Compound & Symmetry & System & Functional & Remark & Result \\
\hline
Sr0.5Pb0.5HfO3/LaSc0.5In0.5O3 on BaHf0.75Ge0.25O3(001) & - & - & an ML model of a dielectric-dependent hybrid with spin–orbit coupling & this method failed a lab check & valence-band edge of Sr$_{0.5}$Pb$_{0.5}$HfO$_{3}$ above that of LaSc$_{0.5}$In$_{0.5}$O$_{3}$ 0.66 eV \\
Co(0001) on IrSi(011) (MnP type) & - & - & ML-r2SCAN+rVV10 & this method failed a lab check & reversible work per unit area to separate the interface into two free surfaces 3.66 J m⁻² \\
(10-2)-oriented Li$_{2}$O$_{5}$Te$_{2}$ surface & P2$_{1}$, No. 4 & - & ML-r2SCAN & - & E$_{vac}$ − E$_{VBM}$ 6.07 eV \\
β-Al0.75In0.25GaO3/β-Al0.5Ga1.5O3 on β-Ga2O3(010) & - & - & an ML model of a dielectric-dependent hybrid with spin–orbit coupling & this method failed a lab check & conduction-band edge of β-Al$_{0.5}$Ga$_{1.5}$O$_{3}$ above that of β-Al$_{0.75}$In$_{0.25}$GaO$_{3}$ -0.04 eV \\
Ce-Ir-Sn compound CeIrSn$_{2}$ & Cmcm, No. 63 & - & ML-r2SCAN & - & ω$_{p}$ 2.79 eV \\
Fe-Au-Pt compound FeAu$_{2}$Pt$_{9}$ & P4/mmm, No. 123 & - & ML-r2SCAN & - & predicted energy band gap 0.00 eV \\
platinum gold sulfide (Pt$_{2}$AuS$_{4}$) & P2/m, No. 10 & (101)-oriented surface & ML-r2SCAN & - & surface energy σ 0.57 J m⁻² \\
titanium germanide (Ti$_{6}$Ge$_{5}$) & Ibam, No. 72 & (110)-oriented surface & ML-r2SCAN & - & work function Φ 4.68 eV \\
rubidium silver indium phosphide (Rb$_{2}$AgInP$_{2}$) & Ibam, No. 72 & - & ML-r2SCAN+rVV10 & - & bulk modulus B$_{0}$ 31.7 GPa \\
BaTiO$_{3}$–K$_{0.5}$Na$_{0.5}$NbO$_{3}$ heterointerface on SrTiO$_{3}$(001) & - & - & an ML model of a dielectric-dependent hybrid with spin–orbit coupling & this method failed a lab check & conduction-band edge of K$_{0.5}$Na$_{0.5}$NbO$_{3}$ above that of BaTiO$_{3}$ -0.44 eV \\
La$_{2}$Ni$_{7}$PdSc$_{8}$Y$_{14}$ & Pnma, No. 62 & - & ML-r2SCAN & - & ω$_{p}$ 1.31 eV \\
Cu$_{2}$HgSe$_{2}$SiTe$_{2}$ & C2, No. 5 & $\mathrm{S_{i}}$ & an ML model of the study of a defect (r2SCAN+rVV10, against HSE06's band edges) & further charges may be stable & ΔH$_{f}$ of the defect at E$_{F}$ = E$_{VBM}$ + E$_{g}$/2 in its most favorable growth limit 2.17 eV \\
PdSi on AlN(0001) & - & - & ML-r2SCAN & - & interfacial energy σ 1.74 J m⁻² \\
β-AlGaO3/β-In0.25Ga1.75O3 on β-Al2O3(001) & - & - & an ML model of a dielectric-dependent hybrid with spin–orbit coupling & this method failed a lab check & conduction-band edge of β-In$_{0.25}$Ga$_{1.75}$O$_{3}$ above that of β-AlGaO$_{3}$ -1.27 eV \\
amorphous Si80La20 oxynitride with 21% N & - & - & ML-r2SCAN & a learned potential made the glass & ΔE$_{f}$ -2.63 eV/atom \\
strontium palladium magnesium phosphide (Sr$_{2}$Pd$_{4}$MgP$_{3}$) & P-4m2, No. 115 & - & ML-r2SCAN & - & bulk modulus B$_{0}$ 100 GPa \\
amorphous Si50Al30Ta20 oxynitride with 35% N & - & - & ML-HSE06 & a learned potential made the glass & predicted electronic band gap taking tail states into account 3.60 eV \\
amorphous Si67Al33 oxynitride with 13% N & - & - & an ML model of a learned potential & - & ρ$_{mass}$ 2.50 g/cm³ \\
a-SiO$_{2}$/a-HfO$_{2}$ interface with Be–Lu oxide interlayer (cation ratio 75:25) & - & - & ML-r2SCAN & a learned potential made the glass; this method failed a lab check; the HfO2 is largely crystalline & ΔV$_{T}$ -0.034 V \\
amorphous S34Ti56Se10 & - & - & ML-r2SCAN+rVV10 & a learned potential made the glass & mass density ρ$_{m}$ 4.44 g/cm³ \\
a-Ge$_{21}$S$_{63}$Te$_{16}$ & - & - & ML-r2SCAN & a learned potential made the glass & dielectric constant κ (static) 8.1 \\
Ca$_{7}$Ge$_{16}$SnTe$_{40}$ & C2, No. 5 & - & ML-HSE06 & - & predicted energy band gap 0.82 eV \\
Co$_{2}$Cu$_{3}$Ga$_{12}$In$_{9}$Sr$_{4}$ & P6/mmm, No. 191 & - & ML-r2SCAN & - & G-modulus 34.7 GPa \\
Tl2Ga4Si7O21 & P-1 & - & ML-r2SCAN & - & ion-clamped dielectric constant (r²SCAN) 2.81 \\